Neural-network predictions for real and hypothetical materials (not simulated directly).

## monolayer WSSe (S side down) on Sn(101)
ML-r²SCAN+rVV10 with HSE06 band edges results
remark: this method failed a lab check
Schottky barrier to the conduction band: 0.53 eV

## La$_2$Sn$_5$ on a CdTe(110) substrate
ML-r²SCAN with HSE06 band edges results
remark: this method failed a lab check
Schottky barrier to the conduction band: 0.00 eV